Properties predicted by machine learning for materials that may not exist

amorphous Si97Zr3 oxide | ML-HSE (remark: a learned potential made the glass) | predicted band gap (tail states included) 6.26 eV
tetragonal copper(I) sulfide, hydrogen at an interstitial site | ML-r2SCAN with HSE06 band edges (remark: further charges may be stable) | E(0/1-) - E_VBM 1.11 eV
SrFeTiV₃O₁₂ (R3c) | ML-r2SCAN+U | hole effective mass 5.2 mₑ
YFe4Na2 (Pnnm), (010) surface | ML-r²SCAN | WF 2.66 eV
Ge₂Se (C2/m) | ML-r²SCAN | ρ(300 K) 58 μΩ-cm
gadolinium thallium oxide Gd₃TlO₆ (R-3), at 300 kelvin | ML-r²SCAN | kL (no isotope scattering) 6.6 W/m·K
InₓGa₁₋ₓP (x = 0.4375)/In₀.₁₈₇₅Al₀.₈₁₂₅As₀.₈₁₂₅P₀.₁₈₇₅ heterostructure, (001) orientation, at the in-plane lattice constant of Al₀.₈₇₅Ga₀.₁₂₅P | ML-HSE06+SOC (remark: this method failed a lab check) | conduction-band offset (second layer minus the first layer) -0.36 eV
Ag8GeS6 (Pna21) | ML-r²SCAN (remark: without LO-TO splitting) | highest optical phonon frequency at Γ 375 1/cm
In₂Y₄SiSb₄Se₁₁ (R-3m) | ML-r²SCAN | ρ(300 K) 99 μΩ-cm
lead scandium iodide PbScI₆ (C2) | ML-r2SCAN+U+rVV10 | hole effective mass 1.89 mₑ
iron nickel germanide Fe₂NiGe₂ (Cc), (021)-oriented surface | ML-GGA-PBEsol | WF 4.77 eV
cesium neodymium terbium telluride Cs₂NdTbTe₄ (P2) | ML-r²SCAN | hole effective mass 0.57 mₑ
HfGe (Pnma), Ge migration by the vacancy mechanism, path: the easiest | ML-r2SCAN on a learned potential's paths | diffusion barrier 0.71 eV
Sc₂Li₃Na₃B₄O₁₂ (P2₁2₁2) | ML-HSE | predicted VBM–CBM gap 6.04 eV
mercury zinc sulfide Hg₂ZnS₃ (Cmc2₁) | ML-r2SCAN+rVV10 | CBM effective mass 0.092 mₑ
P2/c ScTaO4(010) on R-3c Al2O3(0001) | ML-r2SCAN+rVV10 (remark: this method failed a lab check) | ideal work of separation 2.02 J m⁻²